Ge₂Na₄PbS₆ (#5) by ML-HSE06 → estimated VBM–CBM gap 2.85 eV
ordered Ge₀.₅Si₀.₅As (#6) by ML-DD-RSH-CAM with spin-orbit coupling → estimated VBM–CBM gap 1.52 eV